I4/mcm Ir3Si(101) on Cmce KO(111) by ML-r2SCAN+rVV10 (remark: this method failed a lab check) → W$_{sep}$ 0.7 J m-2
orthorhombic Ca$_2$SnO$_4$(101) on a TaN(10-10) (P-6m2) substrate by ML-r2SCAN+rVV10 (remark: this method failed a lab check) → W$_{sep}$ 1.4 J m-2
fcc Cu(111) on a cubic CuBr(110) substrate by ML-r2SCAN+rVV10 (remark: this method failed a lab check) → W$_{sep}$ 1.1 J m-2
P63/mmc Hf(0001) on R-3c CaCO3(0001) by ML-r2SCAN+rVV10 (remark: this method failed a lab check) → W$_{sep}$ 1.6 J m-2
F-43m BeTe(110) on I-42d CuInS2(101) by ML-r2SCAN+rVV10 (remark: this method failed a lab check) → W$_{sep}$ 0.7 J m-2
R-3m CuInO2(01-12) on R-3m Ti5Al2C3(0001) by ML-r2SCAN+rVV10 (remark: this method failed a lab check) → W$_{sep}$ 4.1 J m-2
Im-3m Na(100) on P4/mcc TaTe4(110), fit 4 by ML-r2SCAN+rVV10 (remark: this method failed a lab check) → W$_{sep}$ 1.0 J m-2
cubic Ir(111) on a monoclinic CaGa$_4$O$_7$(100) substrate by ML-r2SCAN+rVV10 (remark: this method failed a lab check) → W$_{sep}$ 2.1 J m-2
Fm-3m RbCl(110) on P2/c ZnWO4(010), fit 4 by ML-r2SCAN+rVV10 (remark: this method failed a lab check) → W$_{sep}$ 0.4 J m-2
C49 ZrSi$_2$(010) on a hexagonal MoSe$_2$(0001) substrate by ML-r2SCAN+rVV10 (remark: this method failed a lab check) → W$_{sep}$ 1.2 J m-2
FeSi-type PdGa(100) on a monoclinic As$_2$Te$_3$(001) substrate by ML-r2SCAN+rVV10 (remark: this method failed a lab check) → W$_{sep}$ 0.9 J m-2
hexagonal WS$_2$(0001) on a cubic NaCl(100) substrate by ML-r2SCAN+rVV10 (remark: this method failed a lab check) → W$_{sep}$ 0.3 J m-2
trigonal MgO$_2$H$_2$(0001) on a Pt$_3$S$_4$(0001) (R-3m) substrate by ML-r2SCAN+rVV10 (remark: this method failed a lab check) → W$_{sep}$ 0.3 J m-2
cubic Ta$_3$Al$_2$C(100) on a trigonal La$_2$O$_3$(01-11) substrate, coincidence cell 2 by ML-r2SCAN+rVV10 (remark: this method failed a lab check) → W$_{sep}$ 1.9 J m-2
face-centered cubic Au(111) on a cubic Cu$_3$NbS$_4$(100) substrate by ML-r2SCAN+rVV10 (remark: this method failed a lab check) → W$_{sep}$ 0.9 J m-2
cubic ThN(111) on a cubic Si(111) substrate by ML-r2SCAN+rVV10 (remark: this method failed a lab check) → W$_{sep}$ 3.3 J m-2